Surrogate-model predictions

When orthorhombic Mo<sub>2</sub>C(101) on a rutile RuO<sub>2</sub>(100) substrate is calculated with ML-estimated r2SCAN+rVV10, the work of interfacial separation is 3.87 J/m2.
We ran ML-estimated r2SCAN+rVV10 on cubic C(110) on a cubic TiPtSn(110) substrate and found that its work of interfacial separation is 3.77 J/m2.